Estimated by a model fitted to DFT

formula  symmetry  case  theory  hopping barrier for long-range diffusion [eV]
TiO2  P42/mnm  iron migration by the interstitial mechanism, rutile, charge +3  surrogate HSE06  1.36